# Approximate values from a learned model

FrNa2NbSe4 (francium sodium niobium selenide) (#121) was studied in ML-r2SCAN+rVV10 shifted to the HSE06 gap, where its n (E ∥ c, λ = 589 nm) equals 2.46.

K2RaSb2O7 (I4/mmm) was studied in ML-r2SCAN shifted to the HSE06 gap, where its n (E ∥ c, λ = 589 nm) equals 1.94.